Within ML-r2SCAN meta-GGA, an amorphous SiO2/HfO2 stack with an oxide layer whose cations are 75% cerium and 25% samarium (remark: a learned potential made the glass; this method failed a lab check; the HfO2 is largely crystalline) is found to have a threshold shift of -0.476 V.
the Ni-Zn compound Ni3Zn (Pm-3m, No. 221) was studied in ML-r2SCAN meta-GGA (remark: without LO-TO splitting), where its highest zone-center phonon equals 287 cm⁻¹.
Within ML-r2SCAN meta-GGA, CaGe2 on Ga2AsP(001) is found to have an interface energy of -0.19 J/m².
Within ML-r²SCAN+rVV10 with HSE06 band edges, lanthanum zirconate (110) on a ferroelectric orthorhombic zirconia(110) substrate, fit 2 is found to have a valence offset (film less substrate) of -0.14 eV.
Within ML-r²SCAN with HSE06 band edges, a MgRh contact to gallium nitride (000-1) (remark: this method failed a lab check) is found to have an electron barrier of 1.47 eV.
Within ML-r2SCAN meta-GGA, radium gallium nitride (Ra3GaN3) (Pnma, No. 62) is found to have an electronic permittivity by r2SCAN of 7.13.
BePd on InP(001) was studied in ML-r2SCAN meta-GGA, where its interface energy equals 0.76 J/m².
Within ML-r²SCAN+rVV10, amorphous zirconium-germanium-arsenic (37 at.% Zr, 31 at.% Ge and 32 at.% As) (remark: a learned potential made the glass) is found to have a density of 6.18 g/cm³.
Within ML-r²SCAN with HSE06's shift, a-Al20.5Hf12.5Y8.8O36.7N21.5 (remark: a learned potential made the glass; this method failed a lab check) is found to have a predicted Tauc gap of 3.95 eV.
Within ML-r2SCAN meta-GGA, Cr3MnNb3Pt11Zn2 (P3m1, No. 156) is found to have a predicted band gap of 0.00 eV.
palladium(111)/ML α-In2Se3 (octahedral indium down) was studied in ML-r²SCAN+rVV10 with HSE06 band edges (remark: this method failed a lab check), where its electron barrier equals -0.20 eV.
Within ML-r²SCAN+rVV10, the neutral silver vacancy in AgBCuMnTe4 (I-4, No. 82) (Ag-rich) is found to have a formation energy of 0.36 eV.